Approximate values: calculated results with some random noise added.

Question: For a Ba2CaWO6 (110)/AgAlSe2 (101) stack, what is the conduction-band offset (film minus the substrate) in approximate r2SCAN+rVV10 with HSE06 band edges? Answer: about -0.17 eV.
Using approximate hybrid DFT (HSE06), we find that the binding energy E_b for neutral pair from neutral constituents (energy released on pairing) for the vacancy-Na pair (V_Zn–Na_Zn) in zincite (zinc(II) oxide) (remark: the host may rearrange around Na_Zn–v_Zn(0); a level of Na_Zn may be missing) is 1.52 eV.
For the Schottky barrier Φ_n of WN (0001)/hexagonal MoTe2 (0001) (remark: this method failed a lab check: a barrier's change between two metals on one substrate), approximate r2SCAN+rVV10 with HSE06 band edges yields about 0.51 eV.
[approximate HSE06 + SOC] The valence-band offset (first layer minus the second layer) for Hg0.5625Cd0.3125Mg0.125Te/CdTe on CdTe(001) is about 0.2 eV.
With approximate HSE06 + SOC, the segregation energy E_seg from the bulk for substitutional Se on Si site 3 (4 Si neighbours) in plane 3 of the a-Ti0.50(Si,Ge)0.50/Si0.5Ge0.5 interface (wide sample 6) is -1.03 eV.
We report the approximate LDA (Quantum ESPRESSO, on a learned potential's structure) E_seg per defect for a Σ11(113) grain boundary in Ir with H in hole 1 and H in hole 2 and Si for its roomy atom and Si for its tight atom, in a 2-fold cell as about -0.67 eV.
The value we adopt for the approximate r2SCAN with HSE06 band edges Schottky barrier Φ_p of TiNi/Ga2AsSb (001) (remark: this method failed its lab check) is 0.7 eV.
Note that the approximate LDA (VASP, on a learned potential's structure, mesh ang: 32) E_seg per defect for the Σ7(123) GB of Ir co-doped with P (interstitial position 2) and C (interstitial position 3) is -1.4 eV.
With approximate r2SCAN with HSE06 band edges, the Schottky barrier Φ_p for RhO2/diamond (110) (remark: this method failed its lab check) is about 1.51 eV.
With approximate r2SCAN with HSE06 band edges, the Schottky barrier Φ_p for Ir2Si/6H-SiC (0001) (remark: this method failed its lab check) is about 1.42 eV.
In the case of the Sr-Mg pair (Sr_Hf–Mg_Hf) in m-hafnium dioxide (remark: the host may rearrange around Mg_Hf–Sr_Hf(0)), the metastable ε(-/0) − E_v from approximate hybrid DFT (HSE06) is 1.08 eV.
When the N-Mg pair (N_O–Mg_Zr) in monoclinic zirconium oxide (No. 14) is treated with approximate hybrid DFT (HSE06), the metastable E_c − ε(3-/2-) is 2.73 eV.
Applied to a-Ti0.50Si0.50/Si (contact sample 11, dopant: Sn_Si, plane 3, site 1, NN: 4 Si), approximate r2SCAN (VASP, unrelaxed, k points: 4, spin orbit: False) gives the electron Schottky barrier shift Δφ_Bn as -0.05 eV.
The value we adopt for the approximate DFT (r2SCAN) E_seg per defect of the Σ13(134) Ir grain boundary co-doped with C in interstitial position 3, F on the open Ir site and O on the tight Ir site is -2.03 eV.
